Every entry in this file is a machine-learned estimate of what the listed functional would return, not a calculated or measured result. Some random noise has been added.

With the ML-estimated r2SCAN functional, the energy of segregation (dopant at the optimal interface site minus dopant in the semiconductor) for substitutional selenium on the Si site at the boundary between Si(111) and a film of ZrC (remark: an idealized interface) works out to about -2.8 eV.
The table lists the ML-estimated r2SCAN solute segregation energy (energy with the dopant at its preferred interface site less that with it in the semiconductor) for an interstitial carbon atom at the Mo (bcc)/Si(111) interface (remark: an idealized interface) as about -2.8 eV.
The predicted interfacial dopant segregation energy for an interface between ZrGe (FeB type) and Si(001) containing beryllium on a host lattice site (remark: an idealized interface), using ML-estimated r2SCAN, is -2.13 eV.
The segregation energy (negative when the best interface site is more stable than a site inside the semiconductor) that ML-estimated r2SCAN assigns to substitutional aluminum placed at the Ti₃Pt₅ (relaxed from COD 1522192)-on-Si(111) interface (remark: an idealized interface) is -1.4 eV.
Within the ML-estimated r2SCAN approximation, the segregation energy for the VSi₂ (CrSi2 type)/Ge(111) interface with aluminum substituting for Ge (remark: an idealized interface) takes the value -0.2 eV.
Entry for arsenic occupying one Si site at the interface that Si(111) forms with Hf₅Ge₃ (Mn5Si3 type) (remark: an idealized interface): ML-estimated r2SCAN segregation energy (dopant energy at the best interface site minus that inside the semiconductor) = -0.7 eV.
Turning to a single sulfur atom replacing Si at an interface site in the CuAl/Si(110) stack (remark: an idealized interface), the ML-estimated r2SCAN dopant segregation energy (best interface site relative to the semiconductor interior, negative if the interface is preferred) amounts to about -2.4 eV.
Modelling an interstitial lithium atom located at the SiGe(001)/Tl boundary (remark: an idealized interface) with ML-estimated r2SCAN, one finds that the energy of segregation (dopant at the optimal interface site minus dopant in the semiconductor) is about -1.0 eV.
The segregation energy (dopant energy at the best interface site minus that inside the semiconductor) for indium on the Si sublattice in the interfacial region of ScSi (CrB type)/Si(111) (remark: an idealized interface), according to ML-estimated r2SCAN, is -1.2 eV.
In ML-estimated r2SCAN, the solute segregation energy (energy with the dopant at its preferred interface site less that with it in the semiconductor) associated with Lu on SiGe(001) with a single ruthenium interstitial at the interface (remark: an idealized interface) is -2.1 eV.
Estimated segregation energy per dopant atom for interstitial chromium at the interface that SiGe(001) forms with NiGe (remark: an idealized interface) (ML-estimated r2SCAN): -1.57 eV.
With the ML-estimated r2SCAN functional, the solute segregation energy (energy with the dopant at its preferred interface site less that with it in the semiconductor) for tellurium on a host lattice site at the interface of PtSn₂ (relaxed from COD 1539835) on Si(001) (remark: an idealized interface) works out to -1.6 eV.
For an interface between amorphous Al₂O₃ and Si₃Ge(001) containing one nitrogen atom in an interstitial position (remark: an idealized interface; a learned potential made the glass), we find the ML-estimated r2SCAN bulk-to-interface segregation energy to be about -2.48 eV.
The interface segregation energy that ML-estimated r2SCAN assigns to interstitial niobium at an interface site in the Sc/Si(001) stack (remark: an idealized interface) is -1.7 eV.
